Note: every value here is a machine-learned estimate of the named method's result; none was calculated or measured. Some random noise has been added.

Going by surrogate DFT-r2SCAN, the interface segregation energy (lowest-energy interface site minus semiconductor bulk site) for the Pd2Si/Ge(111) heterointerface hosting a single P atom replacing Ge (remark: an idealized interface) should be -1.0 eV.
In surrogate DFT-HSE06, the binding energy (positive if they attract) (between neutral defects) associated with the complex formed by a tantalum interstitial defect and platinum replacing cadmium ($\mathrm{Ta_{i}}$–$\mathrm{Pt_{Cd}}$) in cubic CdTe is 2.3 eV.
For the E_b (neutral pair from neutral constituents, positive = bound) of the Ta interstitial next to Zn at the Si position in beta-silicon nitride, surrogate DFT-HSE06 yields about 5.8 eV.
The surrogate DFT-r2SCAN result for the dopant segregation energy (best interface site relative to the semiconductor interior, negative if the interface is preferred) of substitutional Mg on the Si site at the interface of Si(110) with an overlayer of Ti3Pt5 (remark: an idealized interface) is -3.9 eV.
In this work, the interfacial segregation energy for substitutional Ga on the Si site at the junction of a-Al0.6Nd0.4O1.5 and Si(001) (remark: an idealized interface; a learned potential made the glass) at the surrogate DFT-r2SCAN level is -0.2 eV.
Surrogate DFT-HSE06 | the Be4V cluster in diamond-cubic germanium with a single Cu interstitial attached | neutral-interstitial binding energy | 1.5 eV
As for the vacancy-Cu pair (V$_{Be}$–Cu$_{Be}$) in wurtzite beryllium oxide (P6$_3$mc, no. 186), the E$_b$ (neutral pair from neutral constituents, isolated defects minus complex) with surrogate DFT-HSE06 comes out at about 2.34 eV.
Here the binding energy (positive if they attract) (between neutral defects) for a vacancy of Ga next to Se on As's site in zinc-blende GaAs (F-43m) is given by surrogate DFT-HSE06 as 2.07 eV.
In the case of the vacancy-dopant cluster In3CV in diamond-cubic germanium (Fd-3m), the total binding energy (energy released on assembling the neutral cluster from isolated neutral defects) from surrogate DFT-HSE06 is 2.9 eV.
In the case of Ag(111) on Ta-terminated tungsten carbide-structured TaN(10-12) with Cl impurities at 5.3e14 cm⁻² between them (remark: this method has passed no lab check, and failed one on pairs that react), the relaxed interfacial work of separation from surrogate r2SCAN+rVV10 is 0.7 J m⁻².
With exchange and correlation described by surrogate DFT-HSE06, the pair binding energy for neutral defects (energy released on pairing) for Ti on Si's site next to interstitial Ru in diamond cubic Si (Fd-3m) is 1.5 eV.
